* AuMg (No. 221), (110) slab: ML-DFT-r2SCAN tensile surface stress averaged over directions 1.5 N/m
* MnCd2ZnS4 (I-42m): ML-r2SCANh largest atomic moment 4 μB
* AgCuZnAlSe4 (I-4): ML-r2SCAN+rVV10 permittivity at 633 nm (ε2) 1
* Sc₁₄Mg₃O₂₄ (No. 8): ML-DFT-r2SCAN mean longitudinal polar phonon 84 meV
* Al₂Si₃Ni₄IrPd₂ (No. 143): ML-DFT-r2SCAN interband ε2 (0.5 eV) 36
* AuPd₇Mg₄ (No. 2): ML-DFT-r2SCAN lowest plasma frequency 4.7 eV
* Sr2PtAu4Al3 (Pm): ML-DFT-r2SCAN reflectance (550 nm) 65 %
* PtTl₂Cl₄ (No. 123): ML-r2SCAN+rVV10 bulk over shear modulus 2.3